Estimates for ideal, clean interfaces

hexagonal Mg (0001) on cubic HfC (100) by estimated r²SCAN+rVV10 → interface separation energy 1.56 J/m2
chalcopyrite-type CuPN2 (101) on cubic GaAs (110) by estimated r²SCAN+rVV10 → interface separation energy 1.16 J/m2
Fm-3m Ag(111) on Pnnm InS(010) by estimated r²SCAN+rVV10 (remark: this method failed a lab check: work of separation) → interface separation energy 1.06 J/m2
tetragonal RbAgO (101) on monoclinic HfZrO4 (102) [ferroelectric hafnia (210)] by estimated r²SCAN+rVV10 → interface separation energy 1.1 J/m2
Pm-3m TiIr3(110) on P42/mnm IrO2(100) by estimated r²SCAN+rVV10 → interface separation energy 3.7 J/m2
tetragonal W5Si3 (110) on cubic NiAl (110) by estimated r²SCAN+rVV10 → interface separation energy 3.69 J/m2
Pm-3m VIr3(110) on Fm-3m TaC(100) by estimated r²SCAN+rVV10 → interface separation energy 3.6 J/m2
cubic V3Sn (100) on tetragonal InBi (001) by estimated r²SCAN+rVV10 → interface separation energy 2.05 J/m2
C40 NbGe2 (10-11) on cubic Mo3Ge (100) by estimated r²SCAN+rVV10 → interface separation energy 3.91 J/m2
P6/mmm YCo5(11-21) on P63/mcm Y5Ge3(10-10) by estimated r²SCAN+rVV10 → interface separation energy 3.12 J/m2
α-Pt2Si (100) on orthorhombic SrSn (001) by estimated r²SCAN+rVV10 → interface separation energy 1.98 J/m2
interface between Ce (001) and N-terminated ε-Fe2N-structured Ta2N (0001) by estimated r²SCAN+rVV10 (remark: this method has passed no lab check, and failed one on pairs that react) → work of interfacial separation per unit area 3.63 J/m2
cubic ZrRu (110) on tetragonal InGaAs2 (112) [zincblende (110)] by estimated r²SCAN+rVV10 (remark: this method failed a lab check: work of separation) → interface separation energy 2.59 J/m2
cubic ScSe (100) on cubic MgPd (111) by estimated r²SCAN+rVV10 → interface separation energy 1.86 J/m2
hexagonal ZrB2 (0001) on CsCl-type TlCl (100) by estimated r²SCAN+rVV10 (remark: this method failed a lab check: work of separation) → interface separation energy 0.57 J/m2
cubic TaIr3 (100) on monoclinic InGa3N4 (010) [wurtzite (11-20)] by estimated r²SCAN+rVV10 (remark: this method failed a lab check: work of separation) → interface separation energy 4.52 J/m2
interface between Pb (001) and spinel-structured MgGa2O4 (001) by estimated r²SCAN+rVV10 (remark: this method failed a lab check: a work of adhesion's change between two substrates) → work of interfacial separation per unit area 0.44 J/m2
TiO2 (101) (I41/amd) on rock-salt KI (100) by estimated r²SCAN+rVV10 → interface separation energy 0.47 J/m2
cubic Fe (110) on orthorhombic Pd2B (101) by estimated r²SCAN+rVV10 → interface separation energy 4.19 J/m2
hexagonal WN (10-10) on orthorhombic RuB2 (110) by estimated r²SCAN+rVV10 → interface separation energy 2.2 J/m2
cubic Ir3Ge7 (110) on cubic TmMg (110) by estimated r²SCAN+rVV10 → interface separation energy 3.1 J/m2
cubic SrMnO3 (100) on tetragonal TlAlF4 (001) by estimated r²SCAN+rVV10 → interface separation energy 0.75 J/m2
R-3m RbNdO2(0001) on R-3m Sb2Te3(0001) by estimated r²SCAN+rVV10 → interface separation energy 0.37 J/m2
tetragonal Ca2ZnN2 (110) on cubic Ge (110) by estimated r²SCAN+rVV10 → interface separation energy 1.4 J/m2